These calculated values have been blurred a little, so none is exact

Crystal; Space group; Case; Theory; Result
monoclinic hafnium oxide; -; V_O–Zr_Hf pair; approximate hybrid DFT (HSE06); E_b for Zr_Hf× + V_O′ → (Zr_Hf–V_O)′ (positive means attraction) 0.32 eV
ordered Hf₀.₅Zr₀.₅O₂; Pc; Hᵢ–La_Zr pair, chemically ordered alloy; approximate hybrid DFT (HSE06); ε(0/+1) − E_v 0.49 eV